Machine-learning estimates, not calculations

crystal & theory & remark & result \\
\hline
Sr3GaN3 (0001) grown on Ag2BaS2 (0001) & ML-estimated r²SCAN+rVV10 & - & work of separation per unit area 1.41 J/m^2 \\
In (001) grown on ZrB12 (100) & ML-estimated r²SCAN+rVV10 & - & work of separation per unit area 2.02 J/m^2 \\
Nb (110) in contact with SnO (001) & ML-estimated r²SCAN+rVV10 & this method failed a lab check: a work of adhesion's change between two substrates & interface separation energy 1.45 J/m^2 \\
F-43m YNiSb(100) on Fm-3m SrSe(100) & ML-estimated r²SCAN+rVV10 & - & work of separation per unit area 1.43 J/m^2 \\
IrSi (011) grown on LaH2 (111) & ML-estimated r²SCAN+rVV10 & - & work of separation per unit area 2.41 J/m^2 \\
Hf (0001) grown on VNi3 (101) & ML-estimated r²SCAN+rVV10 & - & work of separation per unit area 5.13 J/m^2 \\
ZrAl3 (001) grown on CaCl2 (100) & ML-estimated r²SCAN+rVV10 & this method failed a lab check: work of separation & work of separation per unit area 0.47 J/m^2 \\
Au (001) in contact with V-ended V3Si (001) & ML-estimated r²SCAN+rVV10 & this method has passed no lab check, and failed one on pairs that react & interface separation energy 3.57 J/m^2 \\
YSi (111) grown on Al4C3 (0001) & ML-estimated r²SCAN+rVV10 & this method failed a lab check: work of separation & work of separation per unit area 1.11 J/m^2 \\
P63/mmc V2AlC(0001) on F-43m BeSe(110) & ML-estimated r²SCAN+rVV10 & this method failed a lab check: work of separation & work of separation per unit area 2.16 J/m^2 \\
GaP (110) grown on Si2N2O (110) & ML-estimated r²SCAN+rVV10 & - & work of separation per unit area 1 J/m^2 \\
ScRh3 (100) grown on Cu3Sn (001) & ML-estimated r²SCAN+rVV10 & - & work of separation per unit area 3.65 J/m^2 \\
P6/mmm NdGa2(0001) on Pm-3m RuAl(111) & ML-estimated r²SCAN+rVV10 & - & work of separation per unit area 4.71 J/m^2 \\
HfSiS (001) grown on Pr2O2S (01-11) & ML-estimated r²SCAN+rVV10 & this method failed a lab check: work of separation & work of separation per unit area 0.46 J/m^2 \\
Fm-3m Co2FeAl(111) on Cmcm Fe3Al2Si4(021) & ML-estimated r²SCAN+rVV10 & - & work of separation per unit area 4.42 J/m^2 \\
In(101) on SiC(10−10) (4H structure) & ML-estimated r²SCAN+rVV10 & this method failed its lab check & interface separation energy 2.12 J/m^2 \\
TmIn3 (110) grown on TiB2 (10-11) & ML-estimated r²SCAN+rVV10 & - & work of separation per unit area 2.31 J/m^2 \\
FeAl3Si2 (100) grown on Ni3N (10-11) & ML-estimated r²SCAN+rVV10 & - & work of separation per unit area 4.45 J/m^2 \\
Fm-3m Co2MnSi(110) on P63/mmc Ta4AlC3(0001) & ML-estimated r²SCAN+rVV10 & - & work of separation per unit area 4.64 J/m^2 \\
NbIr3 (100) grown on Pd3Te2 (010) & ML-estimated r²SCAN+rVV10 & - & work of separation per unit area 3.65 J/m^2 \\
BaBiO3 (10-1) grown on PbF2 (110) & ML-estimated r²SCAN+rVV10 & - & work of separation per unit area 0.96 J/m^2 \\
I41/amd Mo2N(100) on F-43m SiC(110) & ML-estimated r²SCAN+rVV10 & this method failed a lab check: work of separation & work of separation per unit area 3.03 J/m^2 \\
VIr3 (110) grown on CaCN2 (01-12) & ML-estimated r²SCAN+rVV10 & this method failed a lab check: work of separation & work of separation per unit area 1.71 J/m^2 \\
MoP (10-10) grown on LaMg2 (111) & ML-estimated r²SCAN+rVV10 & - & work of separation per unit area 3.12 J/m^2 \\